Values estimated by a neural network for known or invented materials (not first-principles results).

[ML-r2SCAN+U] Sr2PdPuO6 [I4/m]: birefringence at 589 nm = 0.33